Machine-learning estimates for real and hypothetical materials (not simulated directly):

At the ML-r2SCAN meta-GGA level, MgBScO4 in P4122 (at 300 K) shows a lattice thermal conductivity κ_pure of isotopically pure material of 13 W/m-K. According to ML-r²SCAN+rVV10, two-layer MgPTe₃ (remark: this method failed a lab check) has a separation energy per unit area of 0.25 J m⁻². According to ML-r2SCAN meta-GGA, La2OF4 in C2/c has a B_0 of 99 GPa. At the ML-r²SCAN+rVV10 with HSE06 band edges level, Pmc2₁ InGaN₂ (100) [wurtzite (11-20)] deposited on P6₃/mmc CuScO₂ (10-10) shows a valence band offset ΔE_v (positive if lower in CuScO₂) of -0.1 eV. According to ML-r²SCAN+rVV10, glassy silicon aluminum titanium oxide (Al/(Si+Al+Ti) = 0.18, Ti/(Si+Al+Ti) = 0.13) (remark: a learned potential made the glass) has a formation energy E_f of -3.0 eV atom⁻¹. According to ML-r2SCAN meta-GGA, glassy MgAlBON (33.7 at.% Mg, 11.1 at.% Al, 5.5 at.% B, 31.8 at.% O and 17.9 at.% N) (remark: a learned potential made the glass) has a static dielectric constant of 10. At the ML-r2SCAN meta-GGA level, Mo₆MnZr₂Sr₂O₂₆ in P-62m shows an effective mass of electrons of 9 mₑ. According to ML-RPBE, the (110) surface plane of Zr₂AlS₄ in Fd-3m has a hydrogen adsorption energy calculated with the RPBE functional of -0.3 eV. According to ML-r2SCAN meta-GGA, the (001) surface plane of Ag₃SbS₄ in I-42m has an ionization potential (IP) of 5.6 eV. According to ML-r²SCAN+rVV10, the P6₃/mmc Re (0001)/P2₁3 RhSi (110) interface (remark: this method failed a lab check) has a work of separation per unit area of 4.1 J m⁻². At the ML-BEEF-vdW, on RPBE's structures level, the (10-10) surface plane of Zn₂Y₈Te₂S₃ in P-6 shows a BEEF-vdW hydrogen adsorption energy E_ads of -1.0 eV. According to ML-r²SCAN+rVV10, TiAl (101) on YVO₄ (100) (remark: this method failed a lab check) has an interface separation energy of 1.4 J m⁻².